{"compound": "Pm-3n Mo3Ga(100) on Fm-3m VN(100)", "method": "ML-r2SCAN+rVV10", "remark": "this method failed a lab check", "interface separation energy [J m⁻²]": 2.83}
{"compound": "Ga2AsP(100) [zincblende (110)] on a MgSiN2(100) substrate", "method": "ML-r2SCAN+rVV10", "remark": "this method failed a lab check", "interface separation energy [J m⁻²]": 1.36}
{"compound": "SrCN2(01-12) on a Cu2ZnGeS4(100) (I-4) substrate", "method": "ML-r2SCAN+rVV10", "remark": "this method failed a lab check", "interface separation energy [J m⁻²]": 0.42}
{"compound": "Au(111) on a Ti5Si3(10-10) substrate", "method": "ML-r2SCAN+rVV10", "remark": "this method failed a lab check", "interface separation energy [J m⁻²]": 3.77}
{"compound": "Pm-3m TmAu(110) on P-3m1 PtTe2(0001)", "method": "ML-r2SCAN+rVV10", "remark": "this method failed a lab check", "interface separation energy [J m⁻²]": 1.42}
{"compound": "Pd(100) on an AlInAs2(001) [zincblende (100)] substrate", "method": "ML-r2SCAN+rVV10", "remark": "this method failed a lab check", "interface separation energy [J m⁻²]": 2.59}
{"compound": "BaHfN2(001) on an AgAlTe2(110) substrate", "method": "ML-r2SCAN+rVV10", "remark": "this method failed a lab check", "interface separation energy [J m⁻²]": 0.49}
{"compound": "LiOH(001) on a RbYS2(11-20) substrate", "method": "ML-r2SCAN+rVV10", "remark": "this method failed a lab check", "interface separation energy [J m⁻²]": 0.42}
{"compound": "F-43m ZrCoBi(100) on I4/mcm Fe2B(101)", "method": "ML-r2SCAN+rVV10", "remark": "this method failed a lab check", "interface separation energy [J m⁻²]": 3.23}
{"compound": "SrMnO3(100) on an YNiSb(110) substrate", "method": "ML-r2SCAN+rVV10", "remark": "this method failed a lab check", "interface separation energy [J m⁻²]": 2.97}
{"compound": "tetragonal YSi2(001) on an AlP(110) substrate", "method": "ML-r2SCAN+rVV10", "remark": "this method failed a lab check", "interface separation energy [J m⁻²]": 1.07}
{"compound": "ZrRu(100) on a LaOF(001) substrate", "method": "ML-r2SCAN+rVV10", "remark": "this method failed a lab check", "interface separation energy [J m⁻²]": 1.51}